Machine-learning estimates, not calculations

{"compound": "HfO2", "space_group": "Pca21", "system": "La on Hf's site next to a vacancy of Hf", "method": "ML-predicted hybrid DFT (HSE06)", "complex binding energy for Fermi level at the conduction band minimum (positive if bound) [eV]": -0.13}
{"compound": "SiC", "space_group": "P63mc", "system": "Co migration by the interstitial mechanism, 4H, charge +1", "method": "ML-predicted DFT (r2SCAN)", "migration barrier [eV]": 2.23}